{"formula": "MgSe", "sg": "R3m", "xc": "ML-r2SCAN+rVV10", "highest phonon frequency ω_max [cm^-1]": 353}
{"formula": "NiCo₄Te₈", "sg": "#216", "xc": "ML-DFT (r2SCAN)", "highest phonon frequency ω_max [cm^-1]": 240}
{"formula": "Sr3Ge6O9N4", "sg": "P3", "xc": "ML-r2SCAN+U", "highest phonon frequency ω_max [cm^-1]": 954}
{"formula": "Hf₃Ni₄Si₂", "sg": "#189", "xc": "ML-DFT (r2SCAN)", "highest phonon frequency ω_max [cm^-1]": 399}